Compound & Theory & Remark & n-type Schottky barrier [eV] \\
\hline
PdPb2 on diamond(110) & ML-r²SCAN with HSE06 band edges & this method failed a lab check & 3.97 \\
β-Ga2O3(100)/TaSi2 interface & ML-r²SCAN with HSE06 band edges & this method failed a lab check & 0.38 \\
WGe2 on SiGe(110) & ML-r²SCAN with HSE06 band edges & this method failed a lab check & 0.72 \\
CdSe(000-1)/Mn2Ga5 interface & ML-r²SCAN with HSE06 band edges & this method failed a lab check & -0.09 \\
β-Ga2O3(001)/ScSn2 interface & ML-r²SCAN with HSE06 band edges & this method failed a lab check & -0.11 \\
LaCu2 on ZnSe(110) & ML-r²SCAN with HSE06 band edges & this method failed a lab check & 0.48 \\
Ho on 4H-SiC(0001) & ML-r²SCAN with HSE06 band edges & this method failed a lab check; 4f levels left out & 1.18 \\
InAlP2(110)/SrGe interface & ML-r²SCAN with HSE06 band edges & this method failed a lab check & 0.89 \\
α-Ga2O3(0001)/VP interface & ML-r²SCAN with HSE06 band edges & this method failed a lab check & 0.81 \\
4H-SiC(0001)/Mo3Ga interface & ML-r²SCAN with HSE06 band edges & this method failed a lab check & 1.09 \\
6H-SiC(0001)/PtIn2 interface & ML-r²SCAN with HSE06 band edges & this method failed a lab check & 1.30 \\
Ge(100)/AuCu interface & ML-r²SCAN with HSE06 band edges & this method failed a lab check & 0.62 \\
NbIr on Si(110) & ML-r²SCAN with HSE06 band edges & this method failed a lab check & 0.53 \\
H-terminated diamond(111)/LaRh3 interface & ML-r²SCAN with HSE06 band edges & this method failed a lab check & 3.39 \\
VSn2 on InAlP2(110) & ML-r²SCAN with HSE06 band edges & this method failed a lab check & 1.20 \\
4H-SiC(0001)/LaIr5 interface & ML-r²SCAN with HSE06 band edges & this method failed a lab check & 1.37 \\
ZnO(000-1)/ScIr interface & ML-r²SCAN with HSE06 band edges & this method failed a lab check & 0.14 \\
ZrNi2Si2 on Si(111), with segregated Se & ML-r²SCAN with HSE06 band edges & this method failed a lab check & 0.39 \\
Ge(100)/Rh3Te2 interface & ML-r²SCAN with HSE06 band edges & this method failed a lab check & 0.68 \\
Hf2Cu on GaAs(001) & ML-r²SCAN with HSE06 band edges & this method failed a lab check & 0.44 \\
diamond(111)/PtAl2 interface & ML-r²SCAN with HSE06 band edges & this method failed a lab check & 4.48 \\
O-terminated diamond(110)/HfSn interface & ML-r²SCAN with HSE06 band edges & this method failed a lab check & 3.09 \\
GaN(0001)/RhBi2 interface & ML-r²SCAN with HSE06 band edges & this method failed a lab check & 0.60 \\
AlP(001)/MgEr interface & ML-r²SCAN with HSE06 band edges & this method failed a lab check; 4f levels left out & 0.24 \\